# Properties predicted by machine learning (not calculations)

ML-r²SCAN predicts that Y3NiSn4SeS5 (P-62m) has a rigidity modulus of 29 GPa. ML-r²SCAN+rVV10 with HSE06 band edges predicts that the hexagonal InGaO3(10-12)/cubic NaF(100) heterojunction has a VBM of InGaO3 relative to NaF of 1.7 eV. ML-r²SCAN gives Ba2Nb2Ni (C2/m, No. 12) a plasma frequency of 2.2 eV. ML-r²SCAN gives Pd5Tl3 (010) (C2/c, No. 15) an E_surf of 0.9 J/m^2. ML-r²SCAN predicts that ScVAu4 (P4/mmm) has an intrinsic resistivity at 300 K of 28 μΩ cm. ML-r²SCAN predicts that Ge2Mo2N5 (R3m) has a rigidity modulus of 67 GPa. ML-r²SCAN gives LiAu2 (Cmcm, No. 63) a plasma frequency of 6.4 eV. ML-HSE06 predicts that PbRh2(SeO3)4 (P1) has an estimated E_gap of 3.1 eV. ML-r²SCAN+rVV10 predicts that CuLaP2S6 (0001) (P-31c, No. 163) has an E_vac − E_VBM of 6.2 eV. ML-r²SCAN+rVV10 with HSE06 band edges predicts that monolayer ZrS2 on NbC(100) (remark: this method failed a lab check) has an electron injection barrier of 0.3 eV. ML-r²SCAN+U+rVV10 predicts that NaTlMnBr6 (P312, No. 149) has an effective mass of electrons of 0.4 m0. ML-HSE06 + SOC predicts that In0.125Ga0.875As/Al0.0625Ga0.9375As0.5625Sb0.4375 on AlAs0.8125P0.1875(001) (remark: this method failed a lab check) has a VBM of In0.125Ga0.875As relative to Al0.0625Ga0.9375As0.5625Sb0.4375 of -0.5 eV.